ML estimates for known or invented materials (not first-principles results):

ML-HSE06 + spin-orbit coupling run on InPSb (12.5% Sb)/In0.25Ga0.75As0.25Sb0.75 (substrate: GaAs(001)) (remark: this method failed a lab check) finished: hole barrier from the first layer into the second = -0.86 eV